These calculated values have been blurred a little, so none is exact

wurtzite AlN (P63mc), Si_Al substitution paired with a Zr atom occupying an Al site
functional: approximate HSE06
remark: the host may rearrange around Si_Al–Zr_Al(-1)
association energy for Si_Al(+1) + Zr_Al(-1) + e⁻ → Si_Al–Zr_Al(-1): 1.22 eV

Sc2O3 (Ia-3), As migration by the interstitial mechanism, bixbyite, charge -1
functional: approximate r2SCAN
diffusion barrier (in all three dimensions): 0.82 eV

Y2O3 (Ia-3), Ru migration by the interstitial mechanism, bixbyite, charge +2
functional: approximate r2SCAN
remark: At the highest saddle the closed shell isn't the lowest electronic state; If the spin changes on the way, to 2 unpaired electrons, the barrier in r2SCAN could be as low as 3.00 eV; If the spin changes on the way, to 2 unpaired electrons, the barrier in HSE06 could be as low as 3.08 eV; If the spin changes on the way, to 4 unpaired electrons, the barrier in r2SCAN in the smaller cell could be as low as 3.35 eV
activation energy for migration (in all three dimensions): 3.51 eV

α-Al2O3, substitutional carbon on the oxygen sublattice paired with substitutional silicon on the aluminum sublattice
functional: approximate HSE06
transition level for +3/+2 relative to the VBM: 3.01 eV